These calculated values have been blurred a little, so none is exact.

In the case of a W₀.₅Mo₀.₅Te₂/In2Se3-oct heterobilayer (remark: unreliable, as it has next to no gap; this method failed a lab check: barrier for holes), the hole barrier from the lower sheet into the upper from approximate r2SCAN+rVV10 with HSE06 band edges is -1.59 eV.
For the hole barrier from the lower sheet into the upper for a PdS₂/HfSe₂ heterobilayer (remark: this method failed a lab check: barrier for holes), the approximate r2SCAN+rVV10 with HSE06 band edges value is 0.43 eV.
The approximate r2SCAN+rVV10 with HSE06 band edges data give the hole barrier from the lower sheet into the upper for a WSi₂N₄/HfNCl heterobilayer (remark: this method failed a lab check: barrier for holes) as about -1.70 eV.
The hole barrier from the lower sheet into the upper for a W₀.₇₅Mo₀.₂₅Te₂/PtTeS heterobilayer (remark: unreliable, as it has next to no gap; this method failed a lab check: barrier for holes), according to approximate r2SCAN+rVV10 with HSE06 band edges, is -1.18 eV.
For a PtSSe/BiTeCl heterobilayer (remark: this method failed a lab check: barrier for holes), the hole barrier from the lower sheet into the upper expected from approximate r2SCAN+rVV10 with HSE06 band edges is about -0.84 eV.
Entry for ZrSeS on MoTe2 (remark: this method failed a lab check: barrier for holes): approximate r2SCAN+rVV10 with HSE06 band edges hole barrier from the lower sheet into the upper = about 1.0 eV.
The approximate r2SCAN+rVV10 with HSE06 band edges number for the hole barrier from the lower sheet into the upper of a MoSSe/W₀.₇₅Mo₀.₂₅Te₂ heterobilayer (remark: this method failed a lab check: barrier for holes) is 0.05 eV.
Within the approximate r2SCAN+rVV10 with HSE06 band edges approximation, the hole barrier from the lower sheet into the upper for an In2Se3-tet/arsenene heterobilayer (remark: this method failed a lab check: barrier for holes) takes the value about -0.36 eV.
Entry for a ZrSSe/MoSi₂N₄ heterobilayer (remark: this method failed a lab check: barrier for holes): approximate r2SCAN+rVV10 with HSE06 band edges hole barrier from the lower sheet into the upper = about 0.23 eV.
Here the hole barrier from the lower sheet into the upper for a WS₂/BiTeBr heterobilayer (remark: this method failed a lab check: barrier for holes) is given by approximate r2SCAN+rVV10 with HSE06 band edges as about -1.22 eV.
